AlN2Zr4 (space group Cmcm, no. 63) by ML-r2SCAN meta-GGA -> single-crystal elastic constant C12 124 GPa
BCoMn3 (space group Pm-3m, no. 221) by ML-r2SCAN meta-GGA -> magnetic energy difference ΔE = E_other − E_FM (lowest-energy other order) 10 meV per magnetic atom
IrRh5W2 (space group P6222, no. 180) by ML-r2SCAN meta-GGA -> spectral position of the reflectivity minimum 656 nm
DyO2 (space group C2/m), neutral O vacancy, O-rich by ML-r2SCAN meta-GGA (remark: 4f moments left out) -> ΔM_net -0.02 μB
H2SeZr (space group R3m, no. 160) by ML-r2SCAN+rVV10 shifted to the HSE06 gap -> real refractive index (589 nm) 3.08
AlBCaO4 (space group Pnma, no. 62), at 300 K by ML-r2SCAN meta-GGA -> lattice thermal conductivity along the c axis 11.3 W/m·K
C9H9N3O6CsCr2V (space group P-1, no. 2) by ML-r2SCAN+rVV10 shifted to the HSE06 gap -> α at 589 nm (direct transitions only) 0.0 per μm
ordered Mg0.5Zn0.5Te (space group Pmn21, no. 31) by ML-r2SCAN+rVV10 and PBEsol+U -> ionic permittivity 2.46